Estimates, from a fitted model

# ML-estimated polycrystalline Young's modulus [GPa]; ML-estimated bulk modulus [GPa]; ML-estimated thermal conductivity [W/(m K)]; ML-estimated shear modulus G [gigapascals]; ML-estimated highest phonon frequency [cm^-1]
MgTi(CdSn)<sub>2</sub> 91 66 4.39 36 250
Ir<sub>2</sub>SO<sub>2</sub> 200 202 21.6 79 630
CaCl11 10.3 7.8 1.15 3.9 520
GeH<sub>3</sub>Mn 59 32.2 5.4 24 1600
Ni<sub>3</sub>B<sub>2</sub>Rh 257 240 19.8 100 600
Zr<sub>6</sub>MnSiB<sub>4</sub> 277 165 16.0 110 560
Ti0.9In0.1 (P63/mmc) 128 104 5.6 48 280
CrPd2 189 166 32.7 69 220
Al<sub>3</sub>InFe<sub>4</sub> (Pmmm, #47) 188 146 7.4 72 360
Ti<sub>0.48</sub>Ta<sub>0.52</sub>C 528 295 41.6 220 690
SGe<sub>2</sub> 55 34.2 4.50 23 320
Ta<sub>0.29</sub>Fe<sub>0.71</sub> 271 223 11.6 100 350
Co<sub>0.38</sub>Mn<sub>0.62</sub> 203 128 13.0 79 310
Ta2C0.828Sr0.092 304 244 25.2 120 620
CaSiNi<sub>4</sub> 168 137 29.0 63 360
SnNb<sub>2</sub>S<sub>7</sub> 58 38.5 2.28 24 440